# Output of a DFT surrogate for possibly hypothetical materials (not first-principles results)

Q: What does ML-HSE06 with spin–orbit coupling give for Al0.125Ga0.875As/GaAs on In0.375Al0.625As(001) (remark: this method failed a lab check)?
A: The VBO (Al0.125Ga0.875As relative to GaAs) is -0.1 eV.

Q: What does ML-r2SCAN+rVV10 give for the BaNaLa7Mg3Te15(010) surface (space group Cmcm, orthorhombic) (from the bulk band edges)?
A: The ionization potential (IP) is 4.8 eV.

Task: estimate the ML-r²SCAN result for LaPt4Al3 (space group R-3m).
Answer: plasma frequency ωp 4.7 eV

Task: estimate the ML model of the study of a defect (r2SCAN, against HSE06's band edges) result for H_i in HgBe7Te8 (space group Pm, monoclinic) (remark: further charges may be stable).
Answer: defect formation enthalpy at mid-gap EF under the growth conditions most favourable to the defect 1.4 eV